Approximate values from a learned model (not first-principles results).

Compound; Method; Remark; Valence band lineup (Zn₀.₆₂₅Cd₀.₃₇₅Se measured from GaAs₀.₉₃₇₅P₀.₀₆₂₅) [eV]
junction between ZnₓCd₁₋ₓSe (x = 0.625) and GaAs₁₋ₓPₓ (x = 0.0625) on GaP₀.₉₃₇₅Sb₀.₀₆₂₅(001); ML-HSE06+SOC; this method failed a lab check; -0.75